Approximate values from a learned model for possibly hypothetical materials.

At the ML-DFT (r2SCAN) level, amorphous Fe–Zr–P (83 at.% Fe, 8 at.% Zr and 9 at.% P) (remark: a learned potential made the glass; the modulus is about 15% above a fully relaxed glass's) shows a modulus of elasticity of 137 GPa.
According to ML-DFT (r2SCAN), LiAgCu (Pmn21) has an intrinsic resistivity at 300 K of 5.4 μΩ-cm.
At the ML-hybrid DFT (HSE06) level, C₃H₄BrCdN₃S (P2₁/c, no. 14) shows a predicted band gap of 4.91 eV.
At the ML-r2SCAN, quasi-harmonic to first order level, PdBi₂Ag₂O₆ (P3, no. 143) shows a mean linear thermal expansion coefficient at room temperature from r2SCAN of 9.8 ppm/K.
At the ML-r2SCAN with HSE06 band edges level, Nb on Ti's site in Pb3ZrTi2O9 (Cm) (in the growth that favours it most) (remark: further charges may be stable) shows a formation energy with the Fermi level at midgap of 0.24 eV.
According to ML-r2SCAN with HSE06 band edges, Hf on Hg's site in Hg2CdZnS4 (I-42m) (remark: further charges may be stable) has a (+/0) charge transition level above the VBM of 1.39 eV.
At the ML-hybrid DFT (HSE06) level, Co₂VYSb₂ (Pmn2₁, no. 31) shows a high-frequency dielectric constant of 18.5.
At the ML-DFT (r2SCAN) level, the (1 3 1) surface of HfInCuSe₂S (Cmcm, no. 63) shows an E_surf of 0.36 J m⁻².
At the ML-DFT (r2SCAN) level, Sn₄Pd₃RhLa₂ (P4̄m2, no. 115) shows a formation energy per atom of -0.83 eV atom⁻¹.
At the ML-hybrid DFT (HSE06) level, the point defect Sn_S in SnScCuS₃ (Pnma, no. 62) (remark: further charges may be stable) shows a (+/0) charge transition level above the VBM of 0.71 eV.
At the ML-DFT (r2SCAN) level, Gd10S19 (P42/n) shows a formation energy per atom of -2.06 eV atom⁻¹.
According to ML-r2SCAN+rVV10, bilayer CdAsSe3 (remark: this method failed a lab check) has an interlayer separation energy of 0.266 J m⁻².
According to ML-r2SCAN+rVV10, P21/m Nb2Se3(10-1) on P63mc ZnO(10-10) (remark: this method failed a lab check) has a work of interfacial separation of 0.59 J m⁻².
At the ML-r2SCAN+rVV10 level, Tl₂RbCs₃Br₆ (C2/m, no. 12) shows an effective mass of electrons of 0.60 m_e.
According to ML-r2SCAN+rVV10 with HSE06 band edges, Ag(001)/wolframite-structured MgWO₄(010) has an electron Schottky barrier of 0.76 eV.
At the ML-DFT (r2SCAN) level, the point defect V_Zn× in RuZnCa₄ (F4̄3m, no. 216) (Zn-rich growth conditions) shows an E_f of 0.86 eV.
According to ML-r2SCAN+rVV10, the (0 0 1) surface of Ga₂Co₃Mo (P4/mmm, no. 123) has a work function φ of 4.41 eV.
At the ML-r2SCAN+rVV10 level, GdKFr₂I₆ (Fm3̄m, no. 225) (for T = 300 K) shows a lattice contribution to thermal conductivity in the isotopically pure limit of 0.287 W/(m·K).
At the ML-DFT (r2SCAN) level, Ga₂Ni₄LaSr₂ (C2/m, no. 12) shows a modulus of rigidity of 24.5 GPa.
According to ML-DFT (r2SCAN), the (101̄0) surface of Fe₁₅Ba₂Li₂ (R3̄m, no. 166) has an E_surf of 1.02 J m⁻².
At the ML-DFT (r2SCAN) level, Zr₇B₃ (Pnma, no. 62) shows a plasma energy of 1.80 eV.
According to ML-DFT (r2SCAN), the point defect V_Cu× in Cu₂YGe₂ (I4/mmm, no. 139) (Cu-rich growth conditions) has an E_f of 0.74 eV.
According to ML-DD-RSH-CAM, the point defect V_Cu in SnCu₂BaSe₄ (P3₁21, no. 152) (remark: further charges may be stable) has a (0/−) charge transition level above the VBM of 0.07 eV.
At the ML-DFT (r2SCAN) level, Zr₈BaAs₄Se₆ (P4₁22, no. 91) shows a modulus of rigidity of 43.8 GPa.
According to ML-r2SCAN with HSE06 band edges, the point defect N_O in CdLaAsO (P4/nmm, no. 129) (remark: further charges may be stable) has a (0/−) charge transition level above the VBM of 0.00 eV.
According to ML-DD-RSH-CAM, a vanadium dopant on a Tb site in TbSF (P4/nmm, no. 129) (remark: further charges may be stable; 4f levels left out) has a (0/−) charge transition level above the VBM of 1.41 eV.
At the ML-DD-RSH-CAM level, the point defect Hᵢ in PdLi₂O₂ (Immm, no. 71) (remark: further charges may be stable) shows a (+/0) charge transition level above the VBM of 2.65 eV.
At the ML-DFT (r2SCAN) level, the (101̄0) surface of PtFe₂Mn (P6/mmm, no. 191) shows an E_surf of 1.88 J m⁻².
At the ML-DFT (r2SCAN) level, Cu₂Ba₃ (P3̄m1, no. 164) shows a modulus of rigidity of 6.7 GPa.
According to ML-DFT (r2SCAN), the (0 1 0) surface of Al₃AgAs₂Te₂ (Fmm2, no. 42) has an E_surf of 0.47 J m⁻².
At the ML model of a dielectric-dependent hybrid + SOC level, the β-Al₁.₂₅In₀.₂₅Ga₀.₅O₃/β-Al₁.₂₅In₀.₅Ga₀.₂₅O₃ heterojunction grown on β-Ga₂O₃(010) (remark: this method failed a lab check) shows a conduction band lineup (β-Al₁.₂₅In₀.₅Ga₀.₂₅O₃ measured from β-Al₁.₂₅In₀.₂₅Ga₀.₅O₃) of -0.35 eV.
According to ML-r2SCAN+rVV10, Ba₃BO₃As (P6₃/mmc, no. 194) has a r2SCAN-BTE orientationally averaged lattice thermal conductivity at room temperature in the isotopically pure limit of 1.90 W/(m·K).